Machine-learning estimates, not calculations

We ran surrogate r2SCAN+rVV10 on GaPO₄(0001) (P3₁21) deposited on BeO(112̄0) (P6₃mc) and found that its work of interfacial separation is 1.01 J/m2.
We ran surrogate r2SCAN+rVV10 on Au(111) (Fm3̄m) deposited on ZrB₁₂(111) (Fm3̄m) and found that its work of interfacial separation is 2.89 J/m2.
We ran surrogate r2SCAN+rVV10 on Lu₂Sn₂O₇(110) (Fd3̄m) deposited on K₂S(110) (Fm3̄m) and found that its work of interfacial separation is 0.95 J/m2.
When R-3m HgIn(11-20) on P63/mmc Ru(0001) is calculated with surrogate r2SCAN+rVV10, the work of interfacial separation is 2.59 J/m2.
We ran surrogate r2SCAN+rVV10 on NbAu₂(101̄1) (P6/mmm) deposited on AgSbF₆(110) (Ia3̄) (remark: this method failed a lab check: work of separation) and found that its work of interfacial separation is 1.39 J/m2.
We ran surrogate r2SCAN+rVV10 on Im-3m W(110) on Ibam Ti6Ge5(010) and found that its work of interfacial separation is 4.49 J/m2.
We ran surrogate r2SCAN+rVV10 on the Cd(0001)/CdF₂(110) interface (remark: this method failed a lab check: a work of adhesion's change between two substrates) and found that its work of separation (WoS) is 0.72 J/m2.
When Pm-3m TmMg(100) on Pa-3 PdAs2(100) is calculated with surrogate r2SCAN+rVV10, the work of interfacial separation is 3.17 J/m2.
When P-3m1 ZrTe2(0001) on P4/nmm NdOBr(001) is calculated with surrogate r2SCAN+rVV10 (remark: this method failed a lab check: work of separation), the work of interfacial separation is 0.2 J/m2.
When NbIr(100) (P4/mmm) deposited on WS₂(0001) (P6₃/mmc) is calculated with surrogate r2SCAN+rVV10 (remark: this method failed a lab check: work of separation), the work of interfacial separation is 1.73 J/m2.
When BaNb₇O₉(001) (P4/mmm) deposited on HoRh(100) (Pm3̄m) is calculated with surrogate r2SCAN+rVV10, the work of interfacial separation is 2.3 J/m2.
When CuInSe₂(110) (I4̄2d) deposited on CuRhO₂(101̄4) (R3̄m) is calculated with surrogate r2SCAN+rVV10, the work of interfacial separation is 0.94 J/m2.